| crystal | symmetry | case | method | remark | result |
|---|---|---|---|---|---|
| KSc3O5 | P-6m2, no. 187 | K(i) center, in the growth limit that most favours this defect | ML-r2SCAN with HSE06 band edges | further charges may be stable | formation energy with Fermi level in mid gap 2.41 eV |
| amorphous 67.5GeO2·32.5Sc2O3 | - | - | an ML model of a learned potential | - | density 3.79 g/cm³ |
| Ba4La5Nb2As12 | P21, no. 4 | - | ML-HSE06, on the structure from r2SCANh | - | electronic permittivity in HSE06 10.9 |
| RaLa3Ag2Ge2AuSe11 | P63 | - | ML-r2SCAN+rVV10 | - | hole mass 1.21 m_e |
| Hg0.125Zn0.8125Mg0.0625Se/AlAs heterojunction on AlAs0.625P0.375(001) | - | - | ML-HSE06 + SOC | this method failed a lab check | electron barrier from the first layer into the second 0.32 eV |
| CdClF | R-3m, no. 166 | - | ML-r²SCAN | - | electronic permittivity by r2SCAN 2.97 |
| FrMgI3 | P63/mmc, no. 194 | - | ML-HSE | - | estimated band gap 4.14 eV |
| SrGe2Te3 | P3m1, no. 156 | - | ML-r2SCAN+rVV10 | - | energy of formation -0.62 eV/atom |
| YRh4Lu2Al (0001) | R-3m, no. 166 | - | ML-r²SCAN | - | work function 3.14 eV |
| Ir2Si | Pnma, no. 62 | one iridium and one silicon atom with their lattice sites swapped, charge: 0 | ML-r²SCAN | - | energy to exchange two nearby atoms 2.50 eV |
| LaZn2Ir8Rh2 | P4/mmm | - | ML-r²SCAN | - | bulk modulus 241 GPa |
| TbCr2Te3 | P21/m, no. 11 | - | ML-r²SCAN | - | plasma frequency 1.27 eV |